A fitted model's guesses for real and hypothetical materials (not calculations).

Q: What does ML-DFT-r2SCAN give for Ga2Cr5 (001) (C2/m)?
A: The surface energy per unit area is 1.63 J m⁻².

Task: estimate the ML-DFT-r2SCAN result for the (001) surface of LaBiO3 (P21/m).
Answer: valence band maximum below the vacuum level 5.03 eV

Q: What does ML-HSE06 + SOC give for InAs0.25P0.75/Al0.875Ga0.125As0.6875Sb0.3125 on AlAs0.25Sb0.75(001) (remark: this method failed a lab check)?
A: The CBO (Al0.875Ga0.125As0.6875Sb0.3125 − InAs0.25P0.75) is 0.64 eV.

Task: estimate the ML-r2SCAN+rVV10 with HSE06 band edges result for a native iodine interstitial in antiperovskite Na3OI (remark: further charges may be stable).
Answer: transition level ε(−/0) measured from the VBM 1.83 eV

Q: What does ML-DFT-r2SCAN give for Mg2Pt3CuSi4 (P-4m2)?
A: The ħω_p is 5.30 eV.

Task: estimate the ML-r2SCAN+rVV10 with HSE06 band edges result for Li on Mg's site in Ag2MgSiTeSe3 (Cm) (remark: further charges may be stable).
Answer: transition level ε(−/0) measured from the VBM 0.10 eV

Task: estimate the ML-DFT-r2SCAN result for a neutral O vacancy in CH6N2O3 (Pbcn) (O-rich).
Answer: E_f 2.55 eV

Q: What does ML-DFT-HSE06 give for Ca8PtFe4 (F-43m)?
A: The estimated E_gap is 0.00 eV.

Task: estimate the ML model of the study of a defect (r2SCAN, against HSE06's band edges) result for interstitial H in Mg2Ti3O8 (P63mc) (remark: further charges may be stable).
Answer: energy of formation of the defect with the Fermi energy at the gap centre, in the growth limit that favours it -0.69 eV

Q: What does ML-DFT-r2SCAN give for RhTeS (P213)?
A: The estimated E_gap is 0.00 eV.

Q: What does ML-DFT-r2SCAN give for CdP2 (100) (P21/c)?
A: The valence band maximum below the vacuum level is 4.37 eV.

Task: estimate the ML-DFT-PBEsol result for OTh2Te4 (C2/m).
Answer: electron-phonon resistivity at 300 K 69 micro-ohm cm